Estimated by a model fitted to DFT

## cubic RuAl(110)/rhombohedral InSe(0001) stack
surrogate r2SCAN+rVV10 results
remark: this method failed a lab check: work of separation
work of interfacial separation: 0.98 J/m²

## orthorhombic TiSi(110)/hexagonal LaGa2(10-12) stack
surrogate r2SCAN+rVV10 results
work of interfacial separation: 2.11 J/m²

## tetragonal SnO2(100)/orthorhombic FeAs2(010) stack
surrogate r2SCAN+rVV10 results
work of interfacial separation: 1.02 J/m²

## cubic LaTe(100)/tetragonal CdZnTe2(100) [zincblende (110)] stack
surrogate r2SCAN+rVV10 results
remark: this method failed a lab check: work of separation
work of interfacial separation: 0.76 J/m²

## hexagonal InN(11-20)/orthorhombic SiSe2(110) stack
surrogate r2SCAN+rVV10 results
work of interfacial separation: 0.33 J/m²

## tetragonal Cu2ZnSnS4(001)/cubic BaO(100) stack
surrogate r2SCAN+rVV10 results
work of interfacial separation: 1.19 J/m²

## P4/nmm SrHCl(001) on Pna21 BiInO3(010)
surrogate r2SCAN+rVV10 results
work of interfacial separation: 0.45 J/m²

## cubic YPt3(111)/orthorhombic TaNi3(001) stack
surrogate r2SCAN+rVV10 results
work of interfacial separation: 3.95 J/m²

## cubic Pb(111)/tetragonal WSi2(110) stack
surrogate r2SCAN+rVV10 results
work of interfacial separation: 1.65 J/m²

## R-3c LaCuO3(01-12) on I-42d ZnGeP2(100)
surrogate r2SCAN+rVV10 results
remark: this method failed a lab check: work of separation
work of interfacial separation: 3 J/m²

## hexagonal Zn(0001)/GaSe(0001) [P-6m2] stack
surrogate r2SCAN+rVV10 results
remark: this method failed a lab check: work of separation
work of interfacial separation: 0.4 J/m²

## Immm LiC(011) on I-42m Zr3GeO8(001)
surrogate r2SCAN+rVV10 results
work of interfacial separation: 1.05 J/m²

## cubic ThTe(110)/cubic TiPtSn(110) stack
surrogate r2SCAN+rVV10 results
remark: this method failed a lab check: work of separation
work of interfacial separation: 2.01 J/m²

## P-3m1 Sb2Te(0001) on Pm-3n W(111)
surrogate r2SCAN+rVV10 results
work of interfacial separation: 3.01 J/m²

## hexagonal HfB2(10-11)/tetragonal PbF4(001) stack
surrogate r2SCAN+rVV10 results
remark: this method failed a lab check: work of separation
work of interfacial separation: 4.09 J/m²

## P-6m2 WN(10-12) on Fm-3m LiI(110)
surrogate r2SCAN+rVV10 results
remark: this method failed a lab check: work of separation
work of interfacial separation: 1.09 J/m²